Within ML-DFT (r2SCAN), V13Sb3 [Pm-3m] is found to have a bulk modulus B_0 of 180 GPa.
Mg2 Si2 Th1 [P3̄m1] was studied in ML-DFT (r2SCAN), where its bulk modulus B_0 equals 72 GPa.